Values estimated by a neural network for materials that may not exist (not first-principles results)

crystal  space group  method  CB spin splitting [meV]
tetragonal Fe2Hf2Se5S  I-4m2  ML-r2SCAN with spin–orbit coupling  0.5
rhombohedral Cd2KClO6  R3  ML-r2SCAN with spin–orbit coupling  0.0
Pt5H6N4OS  C2/c  ML-r2SCAN with spin–orbit coupling  0.0
Rb5Na35Br7N8Cl8F  P1  ML-r2SCAN with spin–orbit coupling  0.0
monoclinic C4H8N3O3P  P2_1  ML-r2SCAN with spin–orbit coupling  0.0
orthorhombic bismuth indium selenide (Bi3InSe6)  Cmc2_1  ML-r2SCAN with spin–orbit coupling  150.6
monoclinic C14H10O6Pu  C2/m  ML-r2SCAN with spin–orbit coupling  0.0
BaMg2Sb2  I4/mmm  ML-r2SCAN with spin–orbit coupling  0.0
triclinic silver palladium ruthenium fluoride (Ag2PdRuF8)  P-1  ML-r2SCAN with spin–orbit coupling  0.0
rhombohedral Si3Ru2SeO12  R3  ML-r2SCAN with spin–orbit coupling  2.5
monoclinic C15H8RhCl2FO  Pc  ML-r2SCAN with spin–orbit coupling  0.1
monoclinic Hg3Ni3VMnO4F12  P2/m  ML-r2SCAN with spin–orbit coupling  0.0
rhombohedral NaGe3SbTe5  R3m  ML-r2SCAN with spin–orbit coupling  12.2
tetragonal Sr3Ca2Sn4Te16Pb7  P4mm  ML-r2SCAN with spin–orbit coupling  30.1
trigonal MgB2C2N2  P-3m1  ML-r2SCAN with spin–orbit coupling  0.0
RbHg3F7  C2/m  ML-r2SCAN with spin–orbit coupling  0.0
rhombohedral Y2OSeF2  R-3m  ML-r2SCAN with spin–orbit coupling  0.0
LiTi3O3N3H3Cl  R3m  ML-r2SCAN with spin–orbit coupling  0.0
Rb3Li6PaIn2Sn24  P1  ML-r2SCAN with spin–orbit coupling  17.1
monoclinic francium lithium barium bromide (FrLiBaBr4)  P2_1/m  ML-r2SCAN with spin–orbit coupling  0.0
SrZrF6  R-3m  ML-r2SCAN with spin–orbit coupling  0.0
monoclinic Si21H15FO2  P2_1  ML-r2SCAN with spin–orbit coupling  0.0
orthorhombic lithium scandium tantalum nitride (LiSc2TaN4)  Fmm2  ML-r2SCAN with spin–orbit coupling  0.0
rhombohedral Zr3N4 (trizirconium tetranitride)  R-3m  ML-r2SCAN with spin–orbit coupling  0.0